Compound; Symmetry; Theory; Interband ε_2 at 2 eV
HoTi4Mn8Cu2W; F-43m, No. 216; ML-DFT-r2SCAN; 24.1
Pd5In; Cmme, No. 67; ML-DFT-r2SCAN; 17.7
Ba2Rh6AuGe; C2/m; ML-DFT-r2SCAN; 21.5
Mg6Si2In; C2/m, No. 12; ML-DFT-r2SCAN; 31.8
Be3Nb2Os; Imma, No. 74; ML-DFT-r2SCAN; 25.1
Pt8Ga2Te; Immm, No. 71; ML-DFT-r2SCAN; 25.2
Ru5GaAl6; Immm, No. 71; ML-DFT-r2SCAN; 19.3
Ca2Ni4InGe3; P-4m2, No. 115; ML-DFT-r2SCAN; 11.8
Mg8Al4As3Pd9; Pmm2, No. 25; ML-DFT-r2SCAN; 13.7
Eu3Fe10Sn6Bi2Au4; I4/mmm, No. 139; ML-DFT-r2SCAN; 18.5
Hf3Ni; Pnma, No. 62; ML-DFT-r2SCAN; 22.4
Li2Tb2Si3; Cmcm, No. 63; ML-DFT-r2SCAN; 18.8
CaLa2Mg9; R-3m, No. 166; ML-DFT-r2SCAN; 14.9
MgGe5; P6/mmm, No. 191; ML-DFT-r2SCAN; 22.1
Rh2NiGa; P2_1/m, No. 11; ML-DFT-r2SCAN; 25.9
Sr8Al10Ag15Mo3; P31m; ML-DFT-r2SCAN; 16.4
VRuRh6Ir; P-1; ML-DFT-r2SCAN; 42.3
Ir5Ti2; C2/c, No. 15; ML-DFT-r2SCAN; 37.0
AlIn3Sb2N2; I-4m2; ML-DFT-r2SCAN; 6.9
SrScPdRu5; Imm2, No. 44; ML-DFT-r2SCAN; 31.1
Ca12Cu3As2SN4; I-42m, No. 121; ML-DFT-r2SCAN; 3.43
TiNiCuV; F-43m, No. 216; ML-DFT-r2SCAN; 15.5
Si7Ga3; P6_3mc, No. 186; ML-DFT-r2SCAN; 8.8
Ba2AgPt7; P-4m2, No. 115; ML-DFT-r2SCAN; 19.2
BaRhZn; P4/nmm, No. 129; ML-DFT-r2SCAN; 12.9
Ta6Ag3PSeS5; P-43m; ML-r2SCAN+rVV10; 11.8
Ti4MoC5; R-3m, No. 166; ML-DFT-r2SCAN; 14.9
La2CaZn4Al3; P-4m2; ML-DFT-r2SCAN; 21.9
Ca8PtZn2; Cm, No. 8; ML-DFT-r2SCAN; 7.6
Ca2PdCuSn4; Amm2; ML-DFT-r2SCAN; 17.1
LaDy6Zn2GaCo2; P3m1, No. 156; ML-DFT-r2SCAN; 18.0
Zr5SnBi3; P6_3/mcm, No. 193; ML-DFT-r2SCAN; 18.2